Task: estimate the ML-r2SCAN+U result for GaCrO2(OH)2 [Pm, #6] (remark: without LO-TO splitting).
Answer: top zone-centre optical mode 3144 cm⁻¹

Q: What does ML-r2SCAN meta-GGA give for Sr2CaNi12As4P2 [P42/mnm, #136] (remark: without LO-TO splitting)?
A: The top zone-centre optical mode is 365 cm⁻¹.

Q: What does ML-HSEsol give for GaAs3O4 [Cm, #8] (remark: without LO-TO splitting)?
A: The top zone-centre optical mode is 802 cm⁻¹.

Q: What does ML-r2SCAN+U give for NaCo(SO4)F·2H2O [P21/m, #11] (remark: without LO-TO splitting)?
A: The top zone-centre optical mode is 3730 cm⁻¹.

Q: What does ML-PBEsol+U give for Sr10Be2Hg3F30 [Immm, #71] (remark: without LO-TO splitting)?
A: The top zone-centre optical mode is 701 cm⁻¹.

Q: What does ML-HSE06 hybrid DFT give for SrTiOF4 [Pca21, #29] (remark: without LO-TO splitting)?
A: The top zone-centre optical mode is 873 cm⁻¹.

Q: What does ML-r2SCAN meta-GGA give for Sc2In2S3N2 [Pnnm, #58] (remark: without LO-TO splitting)?
A: The top zone-centre optical mode is 705 cm⁻¹.

Q: What does ML-r2SCAN+rVV10 give for rock-salt potassium iodide (remark: without LO-TO splitting)?
A: The top zone-centre optical mode is 110 cm⁻¹.

Task: estimate the ML-r2SCAN+rVV10 result for LiGd2ScS5 [Fmmm, #69] (remark: without LO-TO splitting).
Answer: top zone-centre optical mode 401 cm⁻¹

Task: estimate the ML-r2SCAN meta-GGA result for Ca10Fe2As4S13 [R-3c, #167] (remark: without LO-TO splitting).
Answer: top zone-centre optical mode 371 cm⁻¹

Q: What does ML-r2SCAN+rVV10 give for Pd4Se3S [Pmn21, #31] (remark: without LO-TO splitting)?
A: The top zone-centre optical mode is 347 cm⁻¹.

Q: What does ML-r2SCAN meta-GGA give for Cs2ZrAs2 [Ibam, #72] (remark: without LO-TO splitting)?
A: The top zone-centre optical mode is 283 cm⁻¹.

Task: estimate the ML-r2SCAN meta-GGA result for barium aluminate [R-3m, #166] (remark: without LO-TO splitting).
Answer: top zone-centre optical mode 961 cm⁻¹

Task: estimate the ML-r2SCAN meta-GGA result for Rb2ZnO2 [Ibam] (remark: without LO-TO splitting).
Answer: top zone-centre optical mode 496 cm⁻¹

Task: estimate the ML-DFT (PBEsol) result for SrGa4TiN6 [Cm, #8] (remark: without LO-TO splitting).
Answer: top zone-centre optical mode 780 cm⁻¹

Q: What does ML-r2SCANh give for Li2BeGeS4 [I-42m, #121] (remark: without LO-TO splitting)?
A: The top zone-centre optical mode is 524 cm⁻¹.